# Neural-network predictions for possibly hypothetical materials (not calculations)

| Formula | Symmetry | System | Method | Remark | Result |
|---|---|---|---|---|---|
| Ca-Pd-In compound Ca3Pd7In2 | R-3m | - | ML-r2SCAN | - | plasma energy 3.60 eV |
| calcium palladium fluoride (CaPdF6) | R-3 | (0001) surface plane, from the bulk band edges | ML-r2SCAN | - | ionization energy 10.04 eV |
| Fr3Cs2As2PBr16 | C2 | - | ML-r2SCAN+rVV10 | - | heat of formation -1.11 eV/atom |
| Sr-Mg-Pd compound SrMg2Pd4 | I4/mmm | - | ML-r2SCAN | - | predicted band gap E_g 0.00 eV |
| NaMg3SiAgO8 | Pc | - | ML-r2SCAN | - | hole effective mass 5.9 mₑ |
| Ru(0001) bonded to VB(101) | - | - | ML-r2SCAN+rVV10 | this method failed a lab check | reversible work per unit area to separate the interface into two free surfaces 5.04 J/m2 |
| amorphous Al0.9P0.1O1.6 gate dielectric on SiGe | - | - | ML-r2SCAN with hybrid band edges | a learned potential made the glass; this method failed a lab check | conduction-band edge of Al0.9P0.1O1.6 above that of SiGe 2.37 eV |
| copper palladium telluride (Cu2Pd3Te4) | P-3m1 | (01-11) surface plane | ML-r2SCAN | - | γ_surf 0.35 J/m2 |
| Fe(100)–ML WS2 interface | - | - | ML-r2SCAN+rVV10 | - | unrelaxed work of separation W_sep 1.12 J/m2 |
| Sr2CaBN3 | P4/mmm | Li_{Sr}, optimal growth conditions for forming the defect | ML-r2SCAN with HSE06 band edges | further charges may be stable | defect formation energy E^f for a mid-gap Fermi level 0.96 eV |
| Pm-Ir-Cd compound PmIr2Cd | Fm-3m | - | ML-r2SCAN | 4f levels left out | predicted band gap E_g 0.00 eV |
| O14H10Br2Cu2N4 | P21/c | - | ML-r2SCAN+rVV10 | - | predicted band gap E_g 1.59 eV |
| non-crystalline Ga33Si6As22Te39 (at.%) | - | - | an ML model of a learned potential | - | volumetric mass density 4.93 g/cc |
| tetragonal ZrO2(100) with an orthorhombic Sc2S3(001) overlayer | - | - | ML-r2SCAN+rVV10 | this method failed a lab check | work per unit area to separate the interface into two free surfaces 1.45 J/m2 |
| Cs7CaLuSBr10 | R3 | - | ML-r2SCAN+rVV10 | - | CBM effective mass 0.51 mₑ |
| Zn3Se2S | Cc | - | ML-HSE06+D3 | - | heat of formation -0.87 eV/atom |